{"formula": "melt-quenched amorphous Se0.63Sb0.37", "xc": "ML-r²SCAN+D3", "remark": "a learned potential made the glass", "predicted gap without tail states [eV]": 1.27}